At the ML-r2SCAN level, Ni₃WZr₃ [#12] shows a C13 of 125 GPa. According to ML-r2SCAN, V₂Zn₄O₉ [#165] (temperature: 300 K) has a median v_g (heat carriers) of 3.05 km/s. According to ML-r2SCAN, OsBaTe₃ [#221] has a S-wave velocity V_S of 1.90 km/s. According to ML-r2SCAN, Nb₂Li₁₆OAs₈ [#148] has an effective mass of the hole polaron of 1.01 m_e.